These calculated values have been blurred a little, so none is exact

monoclinic HfO2 (P21/c), Ca replacing a Hf atom paired with N at an O site / approximate HSE06 (remark: the host may rearrange around Ca_Hf(0); the host may rearrange around N_O(+3)) / binding energy (positive if they attract) (Ca_Hf(0) + N_O(+3) → Ca_Hf–N_O(+3)): 2.99 eV
bcc Mo, interstitial He atom / approximate r2SCAN / migration barrier (in all three dimensions): 0.3 eV
bixbyite In2O3, complex of silicon at an indium site and a Zn_In substitution / approximate HSE06 (remark: the host may rearrange around Si_In–Zn_In(+2); the host may rearrange around Zn_In(+1)) / Fermi-level-dependent binding energy at the host's own trapped hole's level: 0.56 eV
zinc-blende GaAs, substitutional Sn on the Ga site immediately neighbouring an empty Ga lattice site / approximate HSE06 (remark: Sn_Ga–v_Ga can rearrange into a lower defect) / 0/-1 ionization level above the VBM: 0.48 eV